Task: estimate the ML-r2SCAN result for SrBa₃Si₈O₈N₈ (#1).
Answer: minimum lattice thermal conductivity 1.34 W/(m K)

Q: What does ML-r2SCAN give for Sn₄Y₃LaLi₄ (#186) (remark: probably metallic, and in good metals electrons carry most of the heat)?
A: The minimum lattice thermal conductivity is 0.662 W/(m K).

Q: What does ML-r2SCAN give for NbPtSrO₆ (#149) (remark: probably metallic, and in good metals electrons carry most of the heat)?
A: The minimum lattice thermal conductivity is 0.91 W/(m K).

Task: estimate the ML-r2SCAN result for GeAlSi (Pmn21) (remark: probably metallic, and in good metals electrons carry most of the heat).
Answer: minimum lattice thermal conductivity 0.98 W/(m K)

Task: estimate the ML-r2SCAN result for Ni₉Cu₃Co₂Fe₄ (#6) (remark: probably metallic, and in good metals electrons carry most of the heat).
Answer: minimum lattice thermal conductivity 1.36 W/(m K)

Q: What does ML-r2SCAN give for Ta₆K₃N₁₁ (#213)?
A: The minimum lattice thermal conductivity is 0.92 W/(m K).

Task: estimate the ML-r2SCAN result for Cu₄NiY₅ (#123) (remark: probably metallic, and in good metals electrons carry most of the heat).
Answer: minimum lattice thermal conductivity 0.695 W/(m K)

Q: What does ML-r2SCAN give for Cs₂Y₈Nb₃PPd₅ (#12) (remark: probably metallic, and in good metals electrons carry most of the heat)?
A: The minimum lattice thermal conductivity is 0.406 W/(m K).